Machine-learning estimates for materials that may not exist (not calculations):

## In0.1875Ga0.8125As0.625Sb0.375/InxAl1−xAs (x = 0.0625) interface, pseudomorphic on In0.875Ga0.125P(001)
ML-HSE06+SOC results
predicted band gap E_g of In0.0625Al0.9375As: 1.76 eV